formula; theory; free energy of segregation to grain boundaries [eV]
Cu with Hf in solid solution (500 K); ML-DFT-r2SCAN; -0.86
Cu with Be in solid solution (800 K); ML-DFT-r2SCAN; -0.40
Ir in Al at 750 K; ML-DFT-r2SCAN; -0.62
Au with Sb in solid solution (900 K); ML-DFT-r2SCAN; -0.33
Ni with Tl in solid solution (650 K); ML-DFT-r2SCAN; -0.97
Tl in Au at 850 K; ML-DFT-r2SCAN; -0.37
In in Ru at 500 K; ML-DFT-r2SCAN; -0.75
Au with Al in solid solution (600 K); ML-DFT-r2SCAN; -0.29
Ru with B in solid solution (550 K); ML-DFT-r2SCAN; -1.67
Sb in Ti at 750 K; ML-DFT-r2SCAN; -0.30
Ag with Mg in solid solution (500 K); ML-DFT-r2SCAN; -0.14
Al with Ir in solid solution (900 K); ML-DFT-r2SCAN; -0.62
S in Ni at 500 K; ML-DFT-r2SCAN; -1.26
Mo with Bi in solid solution (600 K); ML-DFT-r2SCAN; -1.64
Pt with O in solid solution (750 K); ML-DFT-r2SCAN; -0.48
Cr in Cu at 650 K; ML-DFT-r2SCAN; -0.30
Pd in hcp Co at 500 K; ML-DFT-r2SCAN; -0.26
W with Tc in solid solution (450 K); ML-DFT-r2SCAN; -0.67
Sn in hcp Co at 750 K; ML-DFT-r2SCAN; -0.56
Ru with Bi in solid solution (900 K); ML-DFT-r2SCAN; -1.02
Al with Nb in solid solution (550 K); ML-DFT-r2SCAN; -0.38
Ru with Co in solid solution (550 K); ML-DFT-r2SCAN; -0.33
Cu with Tl in solid solution (500 K); ML-DFT-r2SCAN; -0.75
Cu with Ba in solid solution (800 K); ML-DFT-r2SCAN; -2.27